A fitted model's guesses for real and hypothetical materials

ML-r2SCAN+rVV10 and r2SCAN run on BaCaCdP2 [Cmc2_1, #36] finished: hydrostatic d coefficient magnitude = 4.53 pC/N
ML-r2SCAN run on Cu2CdSiSe4 [Pmn2_1, #31] finished: hydrostatic d coefficient magnitude = 0.57 pC/N
ML-r2SCAN+rVV10 and r2SCAN run on CaCd3Se4 [P-43m] finished: hydrostatic d coefficient magnitude = 0.00 pC/N
ML-r2SCAN+rVV10 and r2SCAN run on Sr2MgP2 [Cmc2_1, #36] finished: hydrostatic d coefficient magnitude = 1.58 pC/N
ML-r2SCAN run on lanthanum(III) molybdate [P-42_1m, #113] finished: hydrostatic d coefficient magnitude = 0.12 pC/N
ML-r2SCAN run on In3NbO7 [C222_1, #20] finished: hydrostatic d coefficient magnitude = 0.14 pC/N
ML-r2SCAN run on SrIn2TiO6 [R3] finished: hydrostatic d coefficient magnitude = 6.21 pC/N
ML-r2SCAN run on Na2PtSe2 [Cmc21] finished: hydrostatic d coefficient magnitude = 0.66 pC/N
ML-r2SCAN run on Zn2Si5N8 [Cc, #9] finished: hydrostatic d coefficient magnitude = 0.38 pC/N
ML-r2SCAN+rVV10 and PBEsol+U run on AlCrSe3 [Cmc2_1, #36] finished: hydrostatic d coefficient magnitude = 1.30 pC/N
ML-r2SCAN run on CaZnF4 [Cmc2_1, #36] finished: hydrostatic d coefficient magnitude = 2.67 pC/N
ML-r2SCAN+rVV10 and r2SCAN run on PSe2 [C2, #5] finished: hydrostatic d coefficient magnitude = 31.54 pC/N
ML-r2SCAN+rVV10 and r2SCAN run on Mg2CrSe4 [I-42m] finished: hydrostatic d coefficient magnitude = 0.00 pC/N
ML-r2SCAN run on molybdenum dinitride [P-6m2, #187] finished: hydrostatic d coefficient magnitude = 0.00 pC/N
ML-r2SCAN+rVV10 and r2SCAN run on Ag2AuVTe4 [P-42m, #111] finished: hydrostatic d coefficient magnitude = 0.21 pC/N
ML-r2SCAN+rVV10 and r2SCAN run on KRb2Ge3Sb3 [P2, #3] finished: hydrostatic d coefficient magnitude = 1.50 pC/N
ML-r2SCAN+rVV10 and r2SCAN run on CaZnTe2 [P-4m2, #115] finished: hydrostatic d coefficient magnitude = 0.30 pC/N
ML-r2SCAN+rVV10 and r2SCAN run on CaSn3Se4 [Pm, #6] finished: hydrostatic d coefficient magnitude = 15.96 pC/N
ML-r2SCAN run on Rh2CdSiTeSe3 [Cm, #8] finished: hydrostatic d coefficient magnitude = 1.47 pC/N
ML-r2SCAN+rVV10 and r2SCAN run on thallium pentasulfide [P2_12_12_1, #19] finished: hydrostatic d coefficient magnitude = 0.28 pC/N
ML-r2SCAN+rVV10 and r2SCAN run on SrPt3Se4 [Pm, #6] finished: hydrostatic d coefficient magnitude = 1.42 pC/N
ML-r2SCAN+rVV10 and r2SCAN run on OSe2 [C2, #5] finished: hydrostatic d coefficient magnitude = 23.38 pC/N
ML-r2SCAN+rVV10 and r2SCAN run on TeN2 [C2, #5] finished: hydrostatic d coefficient magnitude = 20.76 pC/N
ML-r2SCAN run on WN2 [P-6m2] finished: hydrostatic d coefficient magnitude = 0.00 pC/N